{"formula": "AgCdInS3", "sg": "C2221", "xc": "ML-r2SCAN meta-GGA", "electronic permittivity by r2SCAN": 6.23}
{"formula": "K4Ca2TeSe3O12", "sg": "C2/c", "xc": "ML-HSE06 hybrid DFT", "electronic permittivity": 2.74}
{"formula": "Ca7NbSi2N9", "sg": "P2_1/m", "xc": "ML-r2SCAN meta-GGA", "electronic permittivity": 5.24}
{"formula": "V(AsO4)F", "sg": "P-1", "xc": "ML-r²SCAN+U and HSE06", "electronic permittivity": 3.87}
{"formula": "Al2CO (aluminum monoxycarbide)", "sg": "P-4m2", "xc": "ML-PBEsol+U", "electronic permittivity": 5.40}
{"formula": "Bi2O2Te", "sg": "Cc", "xc": "ML-r2SCAN meta-GGA", "electronic permittivity": 12.2}
{"formula": "MgCN3H6Br3", "sg": "C2/c", "xc": "ML-HSE06 hybrid DFT", "electronic permittivity": 2.79}
{"formula": "CuHg2ScTe4", "sg": "I-42m", "xc": "ML-r2SCAN meta-GGA", "electronic permittivity by r2SCAN": 11.0}
{"formula": "Sr5Ir2O10", "sg": "P-1", "xc": "ML-HSE06 hybrid DFT", "electronic permittivity": 5.42}
{"formula": "Sn3Ge15Se14S12", "sg": "Pba2", "xc": "ML-r2SCAN meta-GGA", "electronic permittivity": 8.4}
{"formula": "BaInSi3O9", "sg": "P-6c2", "xc": "ML-HSE06 hybrid DFT", "electronic permittivity": 3.06}
{"formula": "Ti2PoO6", "sg": "P-1", "xc": "ML-r²SCANh", "electronic permittivity": 5.78}
{"formula": "Ra2VBr6", "sg": "P2_1/c", "xc": "ML-HSE06 hybrid DFT", "electronic permittivity": 3.40}
{"formula": "Ag8Te3Se6SO2", "sg": "Cmc2_1", "xc": "ML-r²SCAN and r²SCAN+rVV10", "electronic permittivity": 10.0}
{"formula": "NbV7O20", "sg": "Ama2", "xc": "ML-r2SCAN meta-GGA", "electronic permittivity by r2SCAN": 4.71}
{"formula": "GaTi6AsO16", "sg": "Ima2", "xc": "ML-PBEsol+U, on the structure from r²SCAN+U", "electronic permittivity": 6.48}
{"formula": "CdGa2Te4 (cadmium gallium telluride)", "sg": "P-42_1m", "xc": "ML-r2SCAN meta-GGA", "electronic permittivity by r2SCAN": 8.7}
{"formula": "Sr2Ag2SeTeF2", "sg": "P4mm", "xc": "ML-r2SCAN meta-GGA", "electronic permittivity": 5.45}
{"formula": "CsY3Ag4Te4Se4", "sg": "P1", "xc": "ML-HSE06 hybrid DFT", "electronic permittivity": 7.45}
{"formula": "Ba2SrC6O12", "sg": "R-3c", "xc": "ML-r2SCAN meta-GGA", "electronic permittivity": 2.59}
{"formula": "BaCa3Ti2B2O11", "sg": "P2_12_12", "xc": "ML-r2SCAN meta-GGA", "electronic permittivity by r2SCAN": 4.00}
{"formula": "Ba2SrNiPd2Br6F6", "sg": "P1", "xc": "ML-r²SCAN and HSE06", "electronic permittivity": 3.44}
{"formula": "BeAlAsS", "sg": "R3", "xc": "ML-r2SCAN meta-GGA", "electronic permittivity by r2SCAN": 6.50}
{"formula": "TlSr2SbO6", "sg": "P2_1/c", "xc": "ML-HSE06 hybrid DFT", "electronic permittivity": 4.21}
{"formula": "K2InSe3I6Br3", "sg": "C2/c", "xc": "ML-r²SCAN+U+rVV10 and HSE06", "electronic permittivity": 4.89}
{"formula": "Al4TiO8", "sg": "I2_12_12_1", "xc": "ML-PBE0", "electronic permittivity": 3.34}
{"formula": "Pb2CoF6", "sg": "I4/mmm", "xc": "ML-r²SCAN+U and HSE06", "electronic permittivity": 3.08}
{"formula": "ordered Cd0.2Zn0.8S", "sg": "I-4", "xc": "ML-r2SCAN meta-GGA", "electronic permittivity by r2SCAN": 5.45}
{"formula": "Y2Te3 (yttrium(III) telluride)", "sg": "C2/m", "xc": "ML-HSE06 hybrid DFT", "electronic permittivity": 7.79}
{"formula": "Mg(NH3)2Br2", "sg": "Pnma", "xc": "ML-HSE06 hybrid DFT", "electronic permittivity": 2.74}
{"formula": "Ag3B6O10I", "sg": "Pm", "xc": "ML-HSE06 hybrid DFT", "electronic permittivity": 3.30}
{"formula": "Ba2CaTeO6", "sg": "P2_1/c", "xc": "ML-r2SCAN meta-GGA", "electronic permittivity by r2SCAN": 3.64}